Estimates for ideal, clean interfaces

Q: What does ML-predicted r2SCAN+rVV10 give for a CoGa(110)/TiRe(100) junction?
A: The work of separation W_sep is 4.38 J m-2.

Q: What does ML-predicted r2SCAN+rVV10 give for a ZrGeTe4(010)/InS(010) junction?
A: The work of separation W_sep is 0.28 J m-2.